Predictions of a model fitted to DFT (not simulated directly).

- RaPa2S6 [#162]: ML-r2SCAN+rVV10 energy separation between the two lowest conduction bands 0.04 eV
- Rb2LiAsS4 [#70]: ML-r2SCAN+rVV10 energy separation between the two lowest conduction bands 0.18 eV
- La3ScN4 [#221]: ML-r2SCAN meta-GGA energy separation between the two lowest conduction bands 0.35 eV
- Na3GaS3 [#14]: ML-r2SCAN meta-GGA energy separation between the two lowest conduction bands 0.53 eV
- Ca3SbBr3 [Pm-3m]: ML-r2SCAN+rVV10 energy separation between the two lowest conduction bands 0.00 eV
- AcLa3Sc4Se12 [#5]: ML-r2SCAN+rVV10 energy separation between the two lowest conduction bands 0.11 eV
- Y2SiS5 [#14]: ML-r2SCAN meta-GGA energy separation between the two lowest conduction bands 0.07 eV
- CsNa3Au2Bi2 [#6]: ML-r2SCAN+rVV10 energy separation between the two lowest conduction bands 0.39 eV
- K2Ca2US6 [#10]: ML-r2SCAN+rVV10 energy separation between the two lowest conduction bands 0.14 eV
- P15H13MnN4O [#2]: ML-r2SCAN+rVV10 energy separation between the two lowest conduction bands 0.08 eV
- H21Pt4C20N5Cl2 [#35]: ML-r2SCAN+rVV10 energy separation between the two lowest conduction bands 0.08 eV
- La2MgAl4Zn3Se13 [R3]: ML-r2SCAN meta-GGA energy separation between the two lowest conduction bands 0.06 eV